## KErO2 (R-3m)
ML-r2SCAN results
mean electron mass: 0.64 m_e

## Sr3P4(110)/beryllium silicon nitride (010) stack
ML-r2SCAN+rVV10 results
remark: this method failed a lab check
work of separation: 1.13 J/m²

## Y3PtCo2 (Cmmm)
ML-r2SCAN results
plasma frequency: 3.98 eV

## Sc3Rh2Si3 (Cmcm), (111) facet
ML-r2SCAN results
surface energy: 1.65 J/m2

## amorphous Si0.66Zn0.16P0.12La0.06O1.87
ML-r2SCAN+rVV10 results
remark: a learned potential made the glass
density: 2.83 g/cm³

## chromium(110) bonded to barium oxide (001)
ML-r2SCAN+rVV10 results
remark: this method failed a lab check
work of separation: 1.10 J/m²

## Ti3AlSi5NiAu (C2/m)
ML-r2SCAN results
energy of formation: -0.52 eV/atom

## β-Al0.75Ga1.25O3/β-Al1.25Ga0.75O3 on β-Al1.5Ga0.5O3(−201)
an ML model of a dielectric-dependent hybrid + spin-orbit coupling results
remark: this method failed a lab check
electron barrier from the first layer into the second: 0.50 eV

## Y4C5 (Pbam), (110) facet
ML-RPBE results
adsorption energy of H by RPBE: -0.93 eV

## BaxSr1−xHfO3 (x = 0.5)/lead titanate heterojunction (substrate: NaTaO3(001))
an ML model of a dielectric-dependent hybrid + spin-orbit coupling results
remark: this method failed a lab check
electron barrier from the first layer into the second: -2.08 eV

## Mg3BeSe4 (P-4c2)
ML-HSEsol results
predicted band gap: 3.67 eV

## amorphous Si0.51Ba0.34Ca0.15O1.51
ML-r2SCAN+rVV10 results
remark: a learned potential made the glass
formation energy: -3.20 eV/atom

## CuMgV2O7 (I4/mmm)
ML-r2SCAN+U results
predicted band gap: 1.92 eV

## arsenic(01-12) contact to monolayer platinum diselenide
ML-r2SCAN+rVV10 results
unrelaxed work of separation: 0.37 J/m²

## Gd3BiO4I4 (Amm2), Eu dopant on a Bi site
ML-HSE06 results
remark: further charges may be stable
transition level above valence band (0/-1): 1.84 eV

## amorphous Al0.63Y0.29W0.08O1.62
ML-r2SCAN results
remark: a learned potential made the glass
static dielectric constant: 12.1